# Estimates from a network trained on simulations for possibly hypothetical materials (not first-principles results)

ML-r2SCAN+rVV10 run on BaSrCaCl6 [P-31c] finished: hole effective mass in the ab plane = 7.4 m₀
ML-r2SCAN+U run on Sr2InMoO6 [I4/mmm] finished: hole effective mass in the ab plane = 4.6 m₀
ML-r2SCAN+U run on radium lanthanum molybdenum nitride Ra₂LaMoN₆ [R3̄c] finished: hole effective mass in the ab plane = 2.13 m₀
ML-r2SCAN+rVV10 run on Na4K2BiAs [P-6m2] finished: hole effective mass in the ab plane = 1.05 m₀